| Formula | Theory | Remark | Estimated Tauc band gap [eV] |
|---|---|---|---|
| amorphous Hf-Si-Zr-O-N (cation ratio Hf:Si:Zr = 77:15:8, N/(N+O) = 0.05) | ML-r2SCAN with HSE06's shift | a learned potential made the glass; this method failed a lab check | 4.80 |
| amorphous Al-Ga-Ba-O-N (cation ratio Al:Ga:Ba = 81:11:8, N/(N+O) = 0.34) | ML-r2SCAN with HSE06's shift | a learned potential made the glass; this method failed a lab check | 4.16 |
| amorphous Al-Si-O-N (cation ratio Al:Si = 59:41, N/(N+O) = 0.3) | ML-r2SCAN with HSE06's shift | a learned potential made the glass; this method failed a lab check | 5.26 |
| amorphous Si–Se (57 at.% Si and 43 at.% Se) | ML-r2SCAN with HSE06's shift | a learned potential made the glass; this method failed a lab check | 1.81 |
| amorphous La60Al24Nb16 oxide | ML-r2SCAN with HSE06's shift | a learned potential made the glass; this method failed a lab check | 4.82 |
| amorphous Ti–Te–Se (10 at.% Ti, 69 at.% Te and 21 at.% Se) | ML-r2SCAN with HSE06's shift | a learned potential made the glass; this method failed a lab check | 0.66 |
| amorphous Si-P-O-N (cation ratio Si:P = 80:20, N/(N+O) = 0.25) | ML-r2SCAN with HSE06's shift | a learned potential made the glass; this method failed a lab check | 5.75 |
| amorphous Al0.73Zr0.15Si0.12Ox | ML-r2SCAN with HSE06's shift | a learned potential made the glass; this method failed a lab check | 5.66 |
| amorphous Pb0.52Sn0.39W0.09Ox | ML-r2SCAN with HSE06's shift | a learned potential made the glass; this method failed a lab check | 3.05 |
| amorphous Si0.51Nb0.49Ox | ML-r2SCAN with HSE06's shift | a learned potential made the glass; this method failed a lab check | 4.57 |
| In–Ta–Sb glass (64 at.% In, 21 at.% Ta and 15 at.% Sb) | ML-r2SCAN with HSE06's shift | a learned potential made the glass; this method failed a lab check | 1.45 |
| amorphous Si-Al-O-N (cation ratio Si:Al = 93:7, N/(N+O) = 0.28) | ML-r2SCAN with HSE06's shift | a learned potential made the glass; this method failed a lab check | 5.65 |
| amorphous Si41Na28La16Al15 oxide | ML-r2SCAN with HSE06's shift | a learned potential made the glass; this method failed a lab check | 6.30 |
| amorphous Sc-O-N (N/(N+O) = 0.33) | ML-r2SCAN with HSE06's shift | a learned potential made the glass; this method failed a lab check | 3.51 |
| amorphous Sb24Ge13Sn63 | ML-r2SCAN with HSE06's shift | a learned potential made the glass; this method failed a lab check | 0.27 |
| amorphous Ga–Ge–Te (20 at.% Ga, 37 at.% Ge and 43 at.% Te) | ML-r2SCAN with HSE06's shift | a learned potential made the glass; this method failed a lab check | 0.57 |
| amorphous Ta0.44Zr0.32Ti0.24Ox | ML-r2SCAN with HSE06's shift | a learned potential made the glass; this method failed a lab check | 4.40 |
| amorphous Te0.28Zr0.26Lu0.25Ti0.21Ox | ML-r2SCAN with HSE06's shift | a learned potential made the glass; this method failed a lab check | 3.99 |
| amorphous Al26Ge20Sb6Te48 | ML-r2SCAN with HSE06's shift | a learned potential made the glass; this method failed a lab check | 0.87 |
| amorphous Si39Ta33Mo20Zr8 oxide | ML-r2SCAN with HSE06's shift | a learned potential made the glass; this method failed a lab check | 4.36 |
| amorphous Ta0.66Ti0.34Ox | ML-r2SCAN with HSE06's shift | a learned potential made the glass; this method failed a lab check | 4.33 |
| amorphous Zn–As–Se (11 at.% Zn, 17 at.% As and 72 at.% Se) | ML-r2SCAN with HSE06's shift | a learned potential made the glass; this method failed a lab check | 1.47 |
| amorphous Nb0.45B0.42Y0.13Ox | ML-r2SCAN with HSE06's shift | a learned potential made the glass; this method failed a lab check | 4.42 |
| amorphous Ta-In-O-N (cation ratio Ta:In = 51:49, N/(N+O) = 0.19) | ML-r2SCAN with HSE06's shift | a learned potential made the glass; this method failed a lab check | 3.36 |